# Values estimated by a neural network for real and hypothetical materials

ML-DFT (r2SCAN) predicts that Sr3PdAu3 (space group #12) has an average interband ε₂ between 800 and 2500 nm of 25.0.
ML-DFT (r2SCAN) predicts that MgZn3SbPd4 (space group #45) has an average interband ε₂ between 800 and 2500 nm of 38.2.